A fitted model's guesses for materials that may not exist (not calculations).

When LiB2N2H11 in P21/c, monoclinic is calculated with ML-r2SCAN+rVV10, the mean electron mass is 1.47 m_e.